Estimated by a model fitted to DFT

formula, functional, remark, work of separation [J m-2]
cubic LaH2(110) on a hexagonal AgCoO2(10-10) substrate, ML-predicted r2SCAN+rVV10, this method failed a lab check: work of separation, 1.89
I-43d Y2C3(110) on Pnma LaYO3(100), ML-predicted r2SCAN+rVV10, this method failed a lab check: work of separation, 1.78
F-43m NiMnSb(100) on I-4 Ni3P(110), ML-predicted r2SCAN+rVV10, -, 3.01
cubic TiC(100) on a cubic CuI(100) substrate, ML-predicted r2SCAN+rVV10, this method failed a lab check: work of separation, 0.84
I4/mmm Gd2BiO2(101) on I41/a SrZnF4(112), ML-predicted r2SCAN+rVV10, this method failed a lab check: work of separation, 1.01
orthorhombic Y4C5(010) on a rhombohedral RbTmS2(10-14) substrate, ML-predicted r2SCAN+rVV10, this method failed a lab check: work of separation, 1.18
cubic La(111) on a cubic PbSe(100) substrate, ML-predicted r2SCAN+rVV10, this method failed a lab check: work of separation, 1.74
Fm-3m PtIn2(111) on I4/mmm NbGa3(101), ML-predicted r2SCAN+rVV10, -, 2.07
Fd-3m NdPt2(111) on P-31m PbSb2O6(11-20), ML-predicted r2SCAN+rVV10, this method failed a lab check: work of separation, 3.43
cubic LuMg(110) on a tetragonal ZrO2(100) substrate, ML-predicted r2SCAN+rVV10, this method failed a lab check: work of separation, 2.6
tetragonal Hf3Te2(001) on a hexagonal NbB2(0001) substrate, ML-predicted r2SCAN+rVV10, -, 2.06
rhombohedral RbNdS2(10-14) on a cubic CsAu(110) substrate, ML-predicted r2SCAN+rVV10, -, 0.43
hexagonal Li3P(0001) on a rhombohedral GaGeTe(0001) substrate, ML-predicted r2SCAN+rVV10, -, 0.37
cubic Fe(100) on a monoclinic CuAl(10-1) substrate, ML-predicted r2SCAN+rVV10, -, 3.92
orthorhombic KAs(001) on a cubic AlSb(110) substrate, ML-predicted r2SCAN+rVV10, -, 0.44
orthorhombic Pd3B(001) on an orthorhombic YCrO3(001) substrate, ML-predicted r2SCAN+rVV10, this method failed a lab check: work of separation, 2.05